Estimates, from a fitted model

Table. ML-estimated band gap [electron volts].
Li2BiTeICl2: 1.47
Nb4Nd2O19Rb6Tb2: 4.30
magnesium cadmium tin arsenide (MgCdSn2As4): 0.70
GeNa2Se4Zn (Pc): 2.32
FeLi2O4Re2S5: 1.10
potassium yttrium telluride (KYTe2): 2.44
AgBiPt2S6: 0.92
BaCeCu0.98Na0.02S3: 1.82